Estimates, from a fitted model

# ML-estimated bandgap [electron-volts]; ML-estimated thermal conductivity [W/(m K)]; ML-estimated enthalpy of formation [eV per atom]
Er1.02Sc0.98Se3 | 1.40 1.39 -1.99
Hf0.99Fe0.01S2 | 2.01 7.4 -1.76
Ca3Co2S0.36O5.64 | 2.29 2.82 -2.45
Rb0.8Cs0.2I | 5.69 1.04 -1.73
K2Ga2As2S9 | 2.59 1.32 -0.74
PSBr | 2.75 2.26 -0.36
B6As0.1P0.9 | 3.33 59 -0.36
La3InSn4Se9S3 | 1.34 0.54 -1.19
InAs0.68P0.32 | 0.65 14.2 -0.33
SiGe0.68Ti0.32Se3 | 1.25 0.99 -0.59
K2Mo2Si2O11 | 3.03 2.63 -2.46
InN0.94O0.06 | 1.00 40.7 -0.14
In2CuCsSe4 | 1.44 0.78 -0.79
Al2Tl2SeS3 | 2.54 0.75 -0.97
triclinic Tl3.3Na0.7Sn5S12 (P-1) | 1.87 0.74 -0.53
Cd4Co0.005GeSe0.2S5.8 | 2.49 1.64 -0.68
CuIn0.7Al0.3Se2 | 1.34 2.44 -0.60
Cs3Bi1.5Sb0.5Br9 | 2.47 0.235 -1.34
Mg0.05SiAg2Hg0.95S4 | 2.21 0.378 -0.44
Co0.4Ni0.6Ta2O5.85N0.1 | 3.12 3.12 -2.67
Nd2Mg3S2F8 | 4.99 3.02 -3.57
Ba3Sr2P2O10 | 6.17 1.68 -3.25
In1.65Cu0.2Se2.8 | 1.22 1.84 -0.60
Al0.8In0.2I3 | 3.07 0.61 -0.79